Estimated by a model fitted to DFT

- wurtzite GaN (P63mc), Ni interstitial beside Be at a Ga site: estimated HSE06 energy released by the reaction Be_Ga(-1) + Ni_i(0) → Be_Ga–Ni_i(-1) 0.61 eV
- diamond cubic silicon (Fd-3m), complex formed by interstitial vanadium and interstitial vanadium: estimated HSE binding energy (positive if they attract) (Fermi level at the conduction band's bottom) 1.5 eV
- α-Al2O3, nearest-neighbour pair of Mo on the Al sublattice and Sr on the Al sublattice: surrogate HSE06 complex binding energy with E_F at mid-gap 0.67 eV
- zinc-blende InP (F-43m), B at an In site next to Li replacing an In atom: ML-HSE06 binding energy with the Fermi level at the valence band's top 0.23 eV
- zinc-blende SiC, Zn in place of one C atom beside O in place of one C atom: estimated HSE06 binding energy (positive if they attract) (O_C(+2) + Zn_C(-1) → O_C–Zn_C(+1)) 1.69 eV
- zircon-type ZrSiO4, Sn on Zr's site next to a vacancy of Zr: estimated HSE06 equilibrium binding energy at the valence band's top -0.16 eV
- HfZrO4 (Pc), P occupying one O site in the first coordination shell of Si substituting for Zr, an ordered alloy: surrogate HSE06 binding energy (positive if they attract) (Fermi level at mid-gap) 1.58 eV
- cubic Sc2O3 (Ia-3), Na at a Sc site paired with an O vacancy: surrogate HSE06 binding energy associated with Na_Sc(-2) + v_O(+2) → Na_Sc–v_O(0) 1.64 eV